Calculated results with some random noise added

We ran approximate hybrid DFT (HSE06) on an interstitial H atom paired with Hf-site Ta in polar orthorhombic hafnium(IV) oxide (space group Pca21, orthorhombic) and found that its transition level above valence band (+2/0) is 3.67 eV.
We ran approximate hybrid DFT (HSE06) on an interstitial F atom paired with N-site P in wurtzite gallium mononitride (space group P63mc, hexagonal) and found that its transition level above valence band (+3/+1) is 1.15 eV.
When O-site F paired with O-site Cl in monoclinic zirconium(IV) oxide (space group P21/c, monoclinic) is calculated with approximate hybrid DFT (HSE06), the transition level above valence band (+1/0) is 5.3 eV.
We ran approximate hybrid DFT (HSE06) on a Si-on-C antisite defect paired with C-site Cl in 4H-carborundum and found that its transition level above valence band (+2/+1) is 2.16 eV.
When an O-site vacancy paired with O-site F in wurtzite beryllium monoxide is calculated with approximate hybrid DFT (HSE06), the transition level above valence band (+3/+1) is 4.1 eV.
When a Ge-site vacancy paired with Ge-site Hf in hexagonal germanium(IV) oxide is calculated with approximate hybrid DFT (HSE06) (remark: the host may rearrange around Hf_Ge–v_Ge(+1)), the transition level above valence band (+1/0) is 0.56 eV.
We ran approximate hybrid DFT (HSE06) on a W-site vacancy paired with W-site Mo in 2H-tungsten(IV) selenide and found that its transition level above valence band (0/-1) is 0.8 eV.
We ran approximate hybrid DFT (HSE06) on Cu on Zn's site next to a vacancy of Zn in wurtzite ZnO (space group P63mc) and found that its transition level above valence band (+1/0) is 0.06 eV.
When an interstitial F atom paired with substitutional Au in elemental silicon-I is calculated with approximate hybrid DFT (HSE06), the transition level above valence band (0/-1) is 1.09 eV.
We ran approximate hybrid DFT (HSE06) on a Si-site vacancy in β-trisilicon tetranitride (remark: v_Si can rearrange into a lower defect) and found that its transition level above valence band (-2/-3) is 3.03 eV.
We ran approximate hybrid DFT (HSE06) on Al-site Ca paired with Al-site B in wurtzite aluminium nitride and found that its transition level above valence band (0/-1) is 1.63 eV.
When O-site N paired with Y-site Al in C-type yttrium sesquioxide is calculated with approximate hybrid DFT (HSE06), the transition level above valence band (+3/+2) is 1.67 eV.
When O-site N in rutile tin(IV) oxide (space group P42/mnm, tetragonal) is calculated with approximate hybrid DFT (HSE06) (remark: N_O(+5) can rearrange into a lower defect; N_O(+5) may not be converged; N_O(+4) may not be converged; the host may rearrange around N_O(+4); the host may rearrange around N_O(+5)), the transition level above valence band (+5/+4) is 0.04 eV.
When a silicon–germanium divacancy in zinc-blende SiGe (ordered alloy) is calculated with approximate hybrid DFT (HSE06) (remark: v_Ge–v_Si can rearrange into a lower defect), the transition level above valence band (-1/-2) is 1.12 eV.
When La on Ca's site next to La on Ca's site in CaF2 (space group Fm-3m) is calculated with approximate hybrid DFT (HSE06), the transition level above valence band (+1/0) is 8.51 eV.
When a Ga-site vacancy in zinc-blende gallium(III) antimonide (space group F-43m, cubic) is calculated with approximate hybrid DFT (HSE06), the transition level above valence band (-1/-2) is -0.04 eV.
When an Al-site vacancy paired with Al-site Mg in α-aluminum(III) oxide is calculated with approximate hybrid DFT (HSE06) (remark: Mg_Al–v_Al(-4) may not be converged; Mg_Al–v_Al can rearrange into a lower defect), the transition level above valence band (-3/-4) is 2.55 eV.
We ran approximate hybrid DFT (HSE06) on an O self-interstitial paired with Si-site Sn in α-quartz silicon(IV) oxide (space group P3221, trigonal) (remark: the host may rearrange around Sn_Si–O_i(-1)) and found that its transition level above valence band (-1/-2) is 4.67 eV.
When Ga-site Mg paired with O-site C in β-gallium sesquioxide (space group C2/m, monoclinic) is calculated with approximate hybrid DFT (HSE06) (remark: the host may rearrange around C_O–Mg_Ga(+1)), the transition level above valence band (+2/+1) is 2.05 eV.
We ran approximate hybrid DFT (HSE06) on substitutional Mg paired with substitutional Be in carbon (space group Fd-3m, cubic) and found that its transition level above valence band (-1/-2) is 3.23 eV.
When a N-site vacancy paired with B-site C in c-boron nitride is calculated with approximate hybrid DFT (HSE06) (remark: C_B–v_N(-2) can rearrange into a lower defect; the host may rearrange around C_B–v_N(-2); C_B–v_N can rearrange into a lower defect), the transition level above valence band (0/-2) is 5.21 eV.
When an interstitial H atom in rhombohedral perovskite lanthanum aluminium oxide is calculated with approximate hybrid DFT (HSE06), the transition level above valence band (+1/-1) is 4.31 eV.
We ran approximate hybrid DFT (HSE06) on Hf-site W paired with Zr-site La in hafnium zirconate (space group Pc, monoclinic) (ordered alloy) and found that its transition level above valence band (-2/-3) is 4.8 eV.